{"compound": "O5 Se2 Zn1", "space_group": "Pbcn, #60", "system": "O self-interstitial, at the allowed chemical potentials that minimize its formation energy", "method": "ML-r2SCAN with HSE06 band edges", "remark": "further charges may be stable", "formation energy ΔEf with the Fermi level at the center of the bandgap [eV]": 1.86}
{"compound": "Cu2 Ge1 S4 Zn1", "space_group": "Pmn2₁, #31", "system": "Li substitutional on Zn, at the allowed chemical potentials that minimize its formation energy", "method": "ML-r2SCAN with HSE06 band edges", "remark": "further charges may be stable", "formation energy ΔEf with the Fermi level at the center of the bandgap [eV]": -0.05}
{"compound": "Ca11Al14O32", "space_group": "C2", "system": "Ga on Al's site", "method": "an ML model of the study of a defect (r2SCAN, against HSE06's band edges, with one trapped carrier's self-interaction removed)", "remark": "further charges may be stable", "defect formation energy (DFE) with EF at the center of the band gap, under defect-favoring growth conditions [eV]": 0.10}
{"compound": "PdTi15S32", "space_group": "R3m", "system": "P on S's site, in the growth that favours it most", "method": "ML-r2SCAN+rVV10 with HSE06 band edges", "remark": "further charges may be stable", "formation energy ΔEf with the Fermi level at the center of the bandgap [eV]": 1.65}
{"compound": "Cu1 Ga1 S1 Se1", "space_group": "I2₁2₁2₁, #24", "system": "Al substitutional on Ga", "method": "an ML model of the study of a defect (r2SCAN, against HSE06's band edges)", "remark": "further charges may be stable", "defect formation energy (DFE) with EF at the center of the band gap, under defect-favoring growth conditions [eV]": 0.04}
{"compound": "Na3YIn2S6", "space_group": "C2/c", "system": "interstitial S, in the growth that favours it most", "method": "ML-r2SCAN with HSE06 band edges", "remark": "further charges may be stable", "formation energy ΔEf with the Fermi level at the center of the bandgap [eV]": 1.29}
{"compound": "TiSn3O5", "space_group": "P4mm", "system": "Sn vacancy, in the growth that favours it most", "method": "ML-r2SCAN with HSE06 band edges", "remark": "further charges may be stable", "formation energy ΔEf with the Fermi level at the center of the bandgap [eV]": 0.31}
{"compound": "Cu6 Nb1 Te8 V1", "space_group": "P-42m, #111", "system": "N substitutional on Te, at the allowed chemical potentials that minimize its formation energy", "method": "ML-r2SCAN+rVV10 with HSE06 band edges", "remark": "further charges may be stable", "formation energy ΔEf with the Fermi level at the center of the bandgap [eV]": 2.16}